{"compound": "Sn2ZrMg2Se8", "space_group": "P-1", "system": "Se-site F", "method": "an ML model of the study of a defect (r²SCAN, against HSE06's band edges, with one trapped carrier's self-interaction removed)", "remark": "further charges may be stable", "defect formation energy at mid-gap under the most favorable growth conditions [eV]": 0.71}
{"compound": "interface between W(110) and V2O5(001)", "method": "ML-r²SCAN+rVV10 with HSE06 band edges", "Schottky barrier Φ_n [eV]": 0.37}
{"compound": "P21/c MoO2(010) contact to Cm AlGa3N4(010) [wurtzite (11-20)]", "method": "ML-r²SCAN+rVV10 with HSE06 band edges", "remark": "this method failed a lab check", "Schottky barrier Φ_n [eV]": 1.69}
{"compound": "Ag3Sb on ZnSe(001)", "method": "ML-r²SCAN with HSE06 band edges", "remark": "this method failed a lab check", "Schottky barrier Φ_n [eV]": 1.28}
{"compound": "junction between In0.625Al0.375As0.625Sb0.375 and AlGaSb (Al fraction 0.5) on a (110) GaSb substrate", "method": "ML-HSE06+SOC", "remark": "this method failed a lab check", "valence band offset E_v(first layer) − E_v(second layer) [eV]": -0.28}
{"compound": "junction between AlGaSb (Al fraction 0.5625) and AlAsSb (Sb fraction 0.5625) on a (110) AlP0.375Sb0.625 substrate", "method": "ML-HSE06+SOC", "remark": "this method failed a lab check", "valence band offset E_v(first layer) − E_v(second layer) [eV]": 0.66}
{"compound": "PbSnNa2Br6", "space_group": "R3", "method": "ML-r²SCAN+rVV10", "hole effective mass m_p* [m_e]": 0.91}
{"compound": "junction between Zn0.375Mg0.625S0.1875Te0.8125 and AlGaSb (Al fraction 0.875) on a (001) AlAs0.55Sb0.45 substrate", "method": "ML-HSE06+SOC", "remark": "this method failed a lab check", "conduction band offset E_c(second layer) − E_c(first layer) [eV]": -0.16}
{"compound": "Ba2Th9Cu3Pd4", "space_group": "Pmm2", "method": "ML-r²SCAN", "incompressibility [GPa]": 50.2}
{"compound": "PtW/a-ZrO2 stack", "method": "ML-r²SCAN", "remark": "a learned potential made the glass", "rigid work of separation [J m-2]": 2.49}
{"compound": "Cu2Fe6MgY14Sb8", "space_group": "P3m1", "method": "ML-r²SCAN", "Drude plasma frequency calculated with r2SCAN [eV]": 1.34}
{"compound": "Sc2KNaTe4", "space_group": "P-3m1", "method": "ML-r²SCAN", "electronic dielectric permittivity ε_el (r2SCAN meta-GGA)": 7.43}
{"compound": "F-43m AgI(110) deposited on P-3m1 CaZn2P2(10-11)", "method": "ML-r²SCAN+rVV10 with HSE06 band edges", "valence band offset E_v(film) − E_v(substrate) [eV]": -1.14}
{"compound": "ML MoSSe (S side down) on a Pb(110) electrode", "method": "ML-r²SCAN+rVV10", "unrelaxed W_sep [J m-2]": 0.48}
{"compound": "Pbcn W2C(010)/Fd-3m ZnAl2O4(111)", "method": "ML-r²SCAN+rVV10", "remark": "this method failed a lab check", "work of interfacial separation [J m-2]": 3.20}
{"compound": "MnLuSrSbO6(010) slab", "space_group": "Pc", "method": "ML-r²SCAN", "ionization potential [eV]": 4.73}